Crystal  Symmetry  Case  Functional  Remark  Result
Na3Sn2ClF6  R-3c  Sb on Sn's site  ML-HSE06  further charges may be stable  donor level (+/0) above E_v 3.07 eV
BaNd4S6  Cmcm  -  ML-r2SCAN+rVV10  4f levels left out  predicted band gap E_g 0.00 eV
BaCa₃S₄  Cmmm, #65  (021) slab  ML-r2SCAN  -  E_surf 0.46 J m⁻²
ScMg₃Ag₂  Pmc2₁, #26  (110) slab  ML-r2SCAN+rVV10  -  work function Φ 3.66 eV
Hf3Ta15Ni4Pt8  P4/mmm  -  ML-r2SCAN  -  Drude plasma frequency 3.43 eV
Pr₃CuSi₃Ge₂  I-4m2, #119  -  ML-r2SCAN  4f levels left out  predicted band gap E_g 0.00 eV
AuGaTe₂  P4₂/mbc, #135  -  ML-r2SCAN+rVV10  -  enthalpy of formation -0.19 eV per atom
Tm2Mg6Fe9Co3Si5Ge12  P4mm  -  ML-r2SCAN  -  G 66 GPa